At the ML-r2SCAN+rVV10 level, the WLi<sub>2</sub>Se<sub>4</sub> bilayer (remark: this method failed a lab check) shows a separation energy per unit area of 0.212 J/m^2.

At the ML-r2SCAN level, the (22-1) surface of CsHoTe2O8 (C2/c) (from the bulk band edges) (remark: 4f levels left out) shows an ionization energy of 7.29 eV.

At the ML-r2SCAN with HSE06 band edges level, the HfGe<sub>2</sub>/H-terminated diamond(110) metal-semiconductor junction (remark: this method failed a lab check) shows a Φ<sub>Bn</sub> of 4.84 eV.

According to ML-r2SCAN, a (011)-oriented surface of CrAsTe<sub>4</sub> (#10) has a r²SCAN adsorption energy of H of 0.22 eV.

At the ML-r2SCAN+rVV10 with HSE06 band edges level, Rh(111) on ZrO2(001) (tetragonal zirconia structure) shows a Φ<sub>Bn</sub> of 1.78 eV.

According to ML-r2SCAN, Y dissolved in Cu at 700 K has a GB segregation free energy of -1.42 eV.

At the ML-r2SCAN+rVV10 level, Na<sub>2</sub>Ca<sub>2</sub>Y<sub>2</sub>Br<sub>9</sub>Cl<sub>3</sub> (#74) shows an electron effective mass m* of 1.64 m0.

At the ML-r2SCAN level, V3MnPd12 (P4/mmm) shows a bulk modulus K of 179 GPa.

At the ML-r2SCAN level, an isolated Ru solute atom in fcc nickel shows a solution energy referenced to the solute's elemental chemical potential of 0.54 eV.

According to ML-r2SCAN with HSE06 band edges, interstitial F in CsNaSbClF6 (Cmc21) (remark: further charges may be stable) has a (+/0) defect level above the top of the valence band of 1.39 eV.

According to ML-r2SCAN, Sc<sub>5</sub>Mg<sub>4</sub>Pt<sub>4</sub> (#87) has an estimated electronic band gap of 0.00 eV.

According to ML-r2SCAN, a (010)-oriented surface of Ag<sub>2</sub>ZnSiSeS<sub>3</sub> (#8) has a surface energy σ of 0.44 J/m^2.

At the ML-r2SCAN+rVV10 level, Zr<sub>2</sub>N<sub>2</sub>S(0001) (P6<sub>3</sub>/mmc) covered by Bi<sub>2</sub>OS<sub>2</sub>(001) (P4/nmm) (remark: this method failed a lab check) shows a work of separation per unit area of 0.68 J/m^2.

According to ML-r2SCAN+rVV10 with HSE06 band edges, Re(0001) on Si3N4(0001) (β-silicon nitride structure) has a Φ<sub>Bn</sub> of 3.82 eV.

According to ML-r2SCAN+rVV10, amorphous Al62Mg18Mo10Zr10 oxide (remark: a learned potential made the glass) has a ΔE<sub>f</sub> of -3.11 eV per atom.

According to ML-r2SCAN+rVV10 with HSE06 band edges, Ga on Te's site in MgCd2Te3 (Cc) (in the growth that favours it most) (remark: further charges may be stable) has a defect formation energy E^f for a mid-gap Fermi level of 2.43 eV.

According to ML-r2SCAN, Pd<sub>12</sub>AuBi<sub>3</sub> (#123) has an estimated electronic band gap of 0.00 eV.

At the ML model of a dielectric-dependent hybrid + SOC level, K0.5Ag0.5TaO3/SrHf0.25Ge0.75O3 on SrTiO3(001) (remark: this method failed a lab check) shows a valence band offset (K<sub>0.5</sub>Ag<sub>0.5</sub>TaO<sub>3</sub> relative to SrHf<sub>0.25</sub>Ge<sub>0.75</sub>O<sub>3</sub>) of 0.30 eV.

At the ML-r2SCAN level, SeS<sub>7</sub>O<sub>24</sub> (#8) shows a r2SCAN electronic dielectric constant of 2.58.

At the ML-r2SCAN+rVV10 with HSE06 band edges level, the HfTe<sub>2</sub>/single-layer ZrNCl junction (remark: this method failed a lab check) shows a Φ<sub>Bn</sub> of 0.32 eV.

At the ML-PBEsol level, copper cadmium germanium sulfide (#31) shows a ΔH<sub>f</sub> of -0.42 eV per atom.

According to ML-r2SCAN+rVV10, Rh(001) on Sn-ended SrSnO3(010) (orthorhombic perovskite structure) (remark: this method failed a lab check) has an interface separation energy of 2.23 J/m^2.

At the ML-r2SCAN+rVV10 level, C<sub>12</sub>H<sub>15</sub>Br<sub>2</sub>RhO<sub>4</sub> (#2) shows a hole effective mass of 9.0 m0.

At the ML-r2SCAN level, a (10-10)-oriented surface of Ho<sub>3</sub>Mg<sub>2</sub>Co<sub>3</sub> (#193) shows a surface energy σ of 1.08 J/m^2.